Estimates, from a fitted model

Columns: ML-estimated band gap [electronvolts]; ML-estimated low-frequency dielectric constant; ML-estimated melting point T_m [K]; ML-estimated bulk modulus [GPa]
RbTa3S8 (rubidium tantalum sulfide) | 1.3 23.6 1366 28.2
KHfTlS3 (potassium hafnium thallium sulfide) | 1.9 25.4 1281 32.1
MgZrV2O8 (P2/c) | 2.9 16.1 1596 137
Li2.3Na0.7P (lithium sodium phosphide) | 2.1 11.7 1135 32.0
Cd0.1Zn0.9Se (cadmium zinc selenide) | 2.5 9.1 1601 63
Cs2Se0.6Te0.4 | 3.1 7.1 913 12.1
Ga1.71Cu0.29S2.8 (gallium copper sulfide) | 2.6 9.0 1367 56
KBa2Nb3O10 (potassium barium niobium oxide) | 3.3 54 1711 96
Cs6Al11Ag3Te21 (cesium aluminum silver telluride) | 2.0 8.8 1085 18.9
KGaRh4O8 (potassium gallium rhodium oxide) | 1.8 10.4 1693 164
Cs2SnHgSe4 | 2.1 9.3 964 16.9
Rb2GaAlSe4 | 2.9 7.5 1070 20.1
MgCu2SnSe3S | 1.4 10.9 1112 59
Ba0.09Sr0.91ZrO3 | 5.5 37.3 2800 153
B4BrCl3O4 | 6.5 3.62 435 11.7
Gd2CoTiO6 (gadolinium cobalt titanium oxide) | 2.0 25.0 2096 168
KIBr0.12Cl3.88 | 2.4 6.4 471 11.1
CaCe2Te5Ag2 | 1.1 17.5 1372 41.2
Tl2TiAg2S4 (thallium titanium silver sulfide) | 1.9 15.9 970 33.0
monoclinic NaGa0.8B0.2Te2O8 (P2/c, monoclinic) | 3.2 10.5 1177 98
Tb3Mg6Ag3As8 | 1.0 19.3 1569 61
SbPRu | 0.59 29.7 1480 144
NaLuS3 (sodium lutetium sulfide) | 2.4 11.6 1166 40.5
TmTiSbSe6 | 0.54 44.9 1186 41.2